Approximate values from a learned model for materials that may not exist (not first-principles results):

strontium lanthanum manganese oxide Sr2LaMn3O7 (space group Pmmm) / ML-r2SCAN, quasi-harmonic to first order / mean linear thermal expansion coefficient at 300 K from r2SCAN: 12.6 10⁻⁶/K
barium magnesium oxide Ba3MgO4 (space group P-6m2) / ML-r2SCAN meta-GGA / direction-averaged coefficient of linear thermal expansion (CLTE) at 300 K: 14.8 10⁻⁶/K
Ti2Al3Fe2Co17 intermetallic (space group P4/mmm) / ML-r2SCAN meta-GGA / direction-averaged coefficient of linear thermal expansion (CLTE) at 300 K: 10.5 10⁻⁶/K
zinc indium vanadium oxide Zn7In16VO32 (space group P-43m) / ML-r2SCAN, quasi-harmonic to first order / mean linear thermal expansion coefficient at 300 K from r2SCAN: 6.7 10⁻⁶/K